Crystal & Functional & Remark & Refractive index at 633 nm \\
\hline
amorphous Si80Mg20 oxynitride with 20% N & ML-r2SCAN with HSE06's shift & a learned potential made the glass; this method failed a lab check & 1.624 \\
amorphous Al31.1Mg7.6Zr4.4Si1.3O35N20.5 & ML-r2SCAN with HSE06's shift & a learned potential made the glass; this method failed a lab check & 1.910 \\